Properties predicted by machine learning:

## β-Al1.25In0.5Ga0.25O3/β-Al0.5Ga1.5O3 on β-Al0.75In0.5Ga0.75O3(−201)
an ML model of a dielectric-dependent hybrid with spin–orbit coupling results
remark: this method failed a lab check
VBO (β-Al1.25In0.5Ga0.25O3 relative to β-Al0.5Ga1.5O3): -0.01 eV

## amorphous S64Al36 oxynitride with 34% N
ML-r2SCAN+rVV10 results
remark: a learned potential made the glass
formation energy: -1.74 eV per atom

## Al0.8125Ga0.1875N/In0.125Al0.75Ga0.125N on Al0.5625Ga0.4375N(0001)
ML-HSE06 with spin–orbit coupling results
remark: this method failed a lab check
CBO (In0.125Al0.75Ga0.125N relative to Al0.8125Ga0.1875N): -0.62 eV

## SrHfN2 (space group #166), carbon at the nitrogen position
ML-HSE06 results
remark: further charges may be stable
transition level ε(0/+1) measured from the VBM: 0.31 eV

## CrMnB2 (space group #38)
ML-r²SCAN results
bulk modulus B_0: 250 GPa

## interface between TiAl2 and CdSe(10-10)
ML-r²SCAN results
specific interfacial energy: 0.66 J m-2

## amorphous Ga15Ge5As80
ML-r2SCAN+D3 results
remark: a learned potential made the glass
estimated energy gap excluding band tails: 1.48 eV

## NdCuIn (space group P-62m)
ML-r²SCAN results
remark: 4f levels left out
estimated band gap: 0.00 eV

## In0.9375Ga0.0625As/InAs0.125P0.875 on InP(110)
ML-HSE06 with spin–orbit coupling results
remark: this method failed a lab check
CBO (InAs0.125P0.875 relative to In0.9375Ga0.0625As): 0.35 eV

## perovskite LaLuO3(100) on top of cubic Lu2O3(110)
ML-r2SCAN+rVV10 with HSE06 band edges results
VBO (LaLuO3 relative to Lu2O3): -0.05 eV

## ordered Zn0.25Mg0.75S (space group #160), sulfur self-interstitial
ML-r2SCAN with HSE06 band edges results
remark: further charges may be stable
transition level ε(0/+1) measured from the VBM: 0.62 eV

## Li3AlF6 (space group #14)
ML-r2SCAN+rVV10 results
modulus of rigidity: 40.9 GPa